These calculated values have been blurred a little, so none is exact.

Approximate r2SCAN energy for Ge-site substitution in the third atomic layer of Ge with respect to the main interfacial site for GaAs on Ge(001) with Tl incorporated on Ge sites at the interface (1.55×10¹⁴ per cm²): about 0.63 eV.
Approximate HSE06 predicts the E_rel of the interface interstitial vs. the main interface site for interstitial fluorine at the interface of Si0.5Ge0.5 grown on (111)-oriented silicon (1.95×10¹⁴ per cm²) (remark: the alloy is an ordered stand-in) to be 0.0 eV.
Within the approximate r2SCAN approximation, the total energy with the impurity replacing Si in the interior of Si minus that with it at the main interface site for P incorporated on Ge or Si sites at the boundary between the Si0.5Ge0.5 layer and the underlying Si(001) (1.69×10¹⁴ per cm²) (remark: the alloy is an ordered stand-in) takes the value about 0.0 eV.
For the energy change on moving the impurity from the main interface site to the As site in the bulk of In0.5Al0.5As for C in place of As at the interface of In0.5Al0.5As on In0.5Ga0.5As(001) (1.44×10¹⁴ per cm²), the approximate r2SCAN value is 0.03 eV.
Property: energy at the As site in the second atomic layer of Al0.5Ga0.5As relative to the main interface site; system: sulfur substituted for arsenic at the interface of Al0.5Ga0.5As grown on GaAs(001) (1.56×10¹⁴ per cm²); approximate r2SCAN value: about 0.02 eV.
Approximate r2SCAN | B incorporated on Ge or Si sites at the boundary between the Si0.5Ge0.5 layer and the underlying Si(001) (1.69×10¹⁴ per cm²) (remark: the alloy is an ordered stand-in) | energy change on moving the impurity from the main interface site to the Ge site in the bulk of Si0.5Ge0.5 | about -0.08 eV
